Formula; Method; Remark; Work of separation [J/m²]
Cu3Au(111) on a TiC(001) substrate; ML-r²SCAN+rVV10; this method failed a lab check; 2.29
Al(001) on a VC(110) substrate; ML-r²SCAN+rVV10; this method failed a lab check; 3.80
Nb(110) on a NaF(001) substrate; ML-r²SCAN+rVV10; this method failed a lab check; 0.41
La(001) on a BaWO4(001) substrate; ML-r²SCAN+rVV10; this method failed a lab check; 1.12
AgMg(110) on a TaN-ended Ta2N(−12−11) substrate; ML-r²SCAN+rVV10; this method failed a lab check; 2.47
Sc(0001) on a PbF2(110) substrate; ML-r²SCAN+rVV10; this method failed a lab check; 3.29
Pb(111) on an IrO2(110) substrate; ML-r²SCAN+rVV10; this method failed a lab check; 1.94
Cu3Au(111) on a Si2N2O(110) substrate; ML-r²SCAN+rVV10; this method failed a lab check; 1.55
Fe(110) on a LaB6(111) substrate; ML-r²SCAN+rVV10; this method failed a lab check; 2.92
Ir(001) on a Sr-ended SrVO3(001) substrate; ML-r²SCAN+rVV10; this method failed a lab check; 1.61
Ir(111) on LiYF4(112) (scheelite structure); ML-r²SCAN+rVV10; this method failed a lab check; 0.53
Ir(111) on Mo2N(001) (anti-anatase structure); ML-r²SCAN+rVV10; this method failed a lab check; 4.25
Cu(001) on a Sr-ended SrMoO3(001) substrate; ML-r²SCAN+rVV10; this method failed a lab check; 1.20
Rh(111) on Ni2Si(100) (Co2Si structure); ML-r²SCAN+rVV10; this method failed a lab check; 4.24
Sr(111) on a TiO2-ended SrTiO3(001) substrate; ML-r²SCAN+rVV10; this method failed a lab check; 2.10
Ga(010) on a MoN(10−10) substrate; ML-r²SCAN+rVV10; this method failed a lab check; 1.80